Within ML-hybrid DFT (HSE06), rhombohedral GaVMo3S8 (space group R3m) is found to have an estimated band gap of 1.13 eV.
Within ML-DFT (r2SCAN), orthorhombic Tl3AuO (space group Pnma) is found to have a bulk modulus of 33.5 GPa.
Within ML-r²SCAN+rVV10, lanthanum silicon zirconium oxide glass (Si/(La+Si+Zr) = 0.24, Zr/(La+Si+Zr) = 0.12) (remark: a learned potential made the glass) is found to have a Young's modulus of 84 GPa.
Within ML-DFT (r2SCAN), the (101) surface of tetragonal Lu4O2NH5 (space group P-42m) is found to have a surface energy of 0.98 J/m².
NbPd3 on a gallium nitride (0001) substrate was studied in ML-r²SCAN with HSE06 band edges (remark: this method failed a lab check), where its electron barrier equals 1.04 eV.
Within ML-DFT (r2SCAN), AuGa2 on a H-terminated diamond(110) substrate is found to have an interface energy of -0.20 J/m².
hexagonal CeNiTl (space group P-62m) was studied in ML-DFT (PBEsol), where its formation energy equals -0.30 eV per atom.
Within ML-r²SCAN+rVV10 with HSE06 band edges, gallium(010) on lanthanum gallate (100) is found to have an electron barrier of 1.73 eV.
Amm2 KNbO3(100) on P-1 Mg2V2O7(001) was studied in ML-r²SCAN+rVV10 with HSE06 band edges, where its valence offset (film less substrate) equals 0.47 eV.
aluminum silicon lanthanum oxide glass (Si/(Al+Si+La) = 0.28, La/(Al+Si+La) = 0.21) was studied in ML-r²SCAN+rVV10 (remark: a learned potential made the glass), where its Young's modulus equals 96 GPa.
the YAl0.5Sc0.5O3/KNb0.5Sb0.5O3 interface, coherently strained to (001)-oriented LaAl0.5In0.5O3 was studied in an ML model of a dielectric-dependent hybrid + spin-orbit coupling (remark: this method failed a lab check), where its hole barrier from the first layer into the second equals 0.18 eV.
Within ML-r²SCAN with HSE06's shift, silicon yttrium boron oxide glass (Y/(Si+Y+B) = 0.15, B/(Si+Y+B) = 0.14) (remark: a learned potential made the glass; this method failed a lab check) is found to have an estimated Tauc gap of 6.77 eV.
Within ML-DFT (r2SCAN), the (112) surface of tetragonal LaRh2Sn2 (space group P4/nmm) is found to have an adsorption energy of CO by r2SCAN of -2.11 eV.
Within ML-DFT (r2SCAN), rhombohedral Ca4Ag2AuZn (space group R-3) is found to have a shear modulus of 16.0 GPa.
NbPd3 on a H-terminated diamond(111) substrate was studied in ML-DFT (r2SCAN), where its interface energy equals 0.69 J/m².
Within ML-DFT (r2SCAN), the Zn–Mn exchange defect in orthorhombic Mn2Co3Zn (space group Cmmm) (charge: 0) is found to have an energy to exchange two nearby atoms of -0.06 eV.
orthorhombic Ag2TeSeS2 (space group Cmc21) was studied in ML-hybrid DFT (HSE06), where its estimated band gap equals 2.11 eV.
Within ML-HSE06 + spin-orbit coupling, In0.125Al0.875P/In0.125Ga0.875As0.6875P0.3125 on GaAs(001) (remark: this method failed a lab check) is found to have an electron barrier from the first layer into the second of 0.22 eV.
Within ML-DFT (r2SCAN), hexagonal CeAgIn (space group P63/mmc) is found to have an estimated band gap of 0.00 eV.
The (101) surface of tetragonal Cu2Si (space group I4/mmm) was studied in ML-DFT (r2SCAN), where its surface energy equals 1.02 J/m².
The (010) surface of Cs2AgI5 (space group Fmmm) (from the bulk band edges) was studied in ML-hybrid DFT (HSE06), where its ionization potential equals 5.80 eV.
Si0.35C0.375N0.275:H glass (60 at.% H, ρ = 2.273 g/cm³) was studied in ML-DFT (r2SCAN) (remark: a learned potential made the glass), where its static dielectric constant equals 6.07.
Within ML-r²SCAN+rVV10, rhodium(001) on cobalt monosilicide (001) (remark: this method failed a lab check) is found to have a work of separation of 4.76 J/m².
Within ML-r²SCAN+rVV10 with HSE06 band edges, monolayer GaTe on Cd(10-10) (remark: this method failed a lab check) is found to have an electron barrier of 0.53 eV.
Within ML-DFT (r2SCAN), a neutral Y vacancy in ZrY2Bi (space group Cmmm) (Y-rich) is found to have a formation energy of 1.34 eV.
Interstitial Ag in AgBiSe2 (space group I-42d) was studied in ML-hybrid DFT (HSE06) (remark: further charges may be stable), where its transition level above valence band (+1/0) equals 1.03 eV.
Within ML-r²SCAN+rVV10, Pbca HfO2(010) on I4/mcm KInTe2(211) (remark: this method failed a lab check) is found to have a work of separation of 0.75 J/m².
Within ML-DFT (r2SCAN), the (100) surface of cubic PrN (space group Fm-3m) (from the bulk band edges) (remark: 4f levels left out) is found to have an ionization potential of 3.09 eV.
tetragonal Sc4O2NH5 (space group P-42m) was studied in ML-DFT (r2SCAN), where its bulk modulus equals 127 GPa.
Within ML-r²SCAN with HSE06 band edges, the point defect Li(Sr) in monoclinic Sr6Y2Ga4O15 (space group C2) (remark: further charges may be stable) is found to have a transition level above valence band (0/-1) of 1.29 eV.
Within ML-r²SCAN+rVV10, CuAu(101) on TiO2-terminated strontium titanate (001) (remark: this method failed a lab check) is found to have a work of separation of 1.01 J/m².
hexagonal Ag2Bi (space group P63/mmc) was studied in ML-r²SCAN+rVV10, where its estimated band gap equals 0.00 eV.